| Formula | Symmetry | Theory | Formation energy [eV per atom] |
|---|---|---|---|
| MgZrSr2Ag2In2 | P-4m2, tetragonal | ML-DFT-r2SCAN | -0.26 |